Estimated by a model fitted to DFT

cesium(111) [Im$\bar{3}$m] on lithium phosphide (0001) [P6$_3$/mmc]
functional: ML-estimated r2SCAN+rVV10
remark: this method failed a lab check: work of separation
work of interfacial separation: 0.27 J m-2

Zr$_3$O(10$\bar{1}$1) [R$\bar{3}$c] on silicon(110) [Fd$\bar{3}$m]
functional: ML-estimated r2SCAN+rVV10
remark: this method failed a lab check: work of separation
work of interfacial separation: 3.56 J m-2

niobium disilicide (0001) (C40 type) with a copper(001) overlayer
functional: ML-estimated r2SCAN+rVV10
remark: this method has passed no lab check, and failed one on pairs that react
work of separation (WoS): 3.57 J m-2

cesium oxide (0001) [R$\bar{3}$m] on gallium nitride (111)A [F$\bar{4}$3m]
functional: ML-estimated r2SCAN+rVV10
work of interfacial separation: 0.72 J m-2

aluminum nitride (10$\bar{1}$0) [P6$_3$mc] on Rb$_2$CaH$_4$(001) [I4/mmm]
functional: ML-estimated r2SCAN+rVV10
work of interfacial separation: 0.62 J m-2

TiIr$_3$(110) [Pm$\bar{3}$m] on TiRe(100) [Pm$\bar{3}$m]
functional: ML-estimated r2SCAN+rVV10
work of interfacial separation: 5.96 J m-2

P6222 NbSi2(0001) on Fm-3m CeO2(111)
functional: ML-estimated r2SCAN+rVV10
remark: this method failed a lab check: work of separation
work of interfacial separation: 1.94 J m-2

zirconium tritelluride (001) [P2$_1$/m] on Zr$_5$Te$_4$(110) [I4/m]
functional: ML-estimated r2SCAN+rVV10
work of interfacial separation: 0.81 J m-2

YRh$_2$(111) [Fd$\bar{3}$m] on zirconium monotelluride (10$\bar{1}$1) [P$\bar{6}$m2]
functional: ML-estimated r2SCAN+rVV10
work of interfacial separation: 2.81 J m-2

P63/mmc Nd(0001) on Fm-3m RbBr(100)
functional: ML-estimated r2SCAN+rVV10
remark: this method failed a lab check: work of separation
work of interfacial separation: 0.28 J m-2

YPt$_3$(100) [Pm$\bar{3}$m] on dihafnium sulfide (0001) [P6$_3$/mmc]
functional: ML-estimated r2SCAN+rVV10
work of interfacial separation: 6.14 J m-2

tungsten(100) [Pm$\bar{3}$n] on PdGa(100) [P2$_1$3]
functional: ML-estimated r2SCAN+rVV10
work of interfacial separation: 4.2 J m-2

yttrium dihydride (111) [Fm$\bar{3}$m] on copper monotelluride (001) [Pmmn]
functional: ML-estimated r2SCAN+rVV10
work of interfacial separation: 1.05 J m-2

cesium bromide (100) [Pm$\bar{3}$m] on strontium sulfide (100) [Fm$\bar{3}$m]
functional: ML-estimated r2SCAN+rVV10
work of interfacial separation: 0.29 J m-2

I4/mmm TiAl3(001) on P4/nmm CuMnAs(001)
functional: ML-estimated r2SCAN+rVV10
work of interfacial separation: 4.26 J m-2

P63/mmc Ti3Al(10-10) on I41/amd LuPO4(110)
functional: ML-estimated r2SCAN+rVV10
remark: this method failed a lab check: work of separation
work of interfacial separation: 1.51 J m-2